Surrogate-model predictions

HfO2 (Pca21), K atom at an interstitial site beside Y substituting for Hf by ML-HSE06 → energy gain upon Y_Hf(-1) + K_i(+1) → Y_Hf–K_i(0) 0.3 eV
4H-SiC, Ga-on-Si substitution paired with a vanadium-on-Si substitution by ML-HSE06 hybrid DFT → binding energy (positive if they attract) (Fermi level at mid-gap) 0.13 eV